Machine-learning estimates, not calculations

* monoclinic HfO2 (P21/c), interstitial Fe next to interstitial K: ML-estimated DFT-HSE06 binding energy for Fe(i) (q = +1) + K(i) (q = +1) ⇌ (Fe(i)-K(i)) (q = +2) (energy cost of separating the pair) -0.12 eV
* zinc-blende ZnTe, Fe(i)-C(Zn) complex: surrogate DFT-HSE06 binding energy for C(Zn) (q = +2) + Fe(i) (q = +1) ⇌ (C(Zn)-Fe(i)) (q = +3) (energy cost of separating the pair) -0.34 eV